compound & symmetry & system & method & formation energy [eV] \\
\hline
Ag8Y8O27 & R3m & neutral O vacancy, O-rich & ML-r2SCAN & -0.19 \\
InTi4S8 & F-43m, #216 & V_In[0] defect, μ_In at the In-rich limit & ML-r²SCAN+rVV10 & 1.95 \\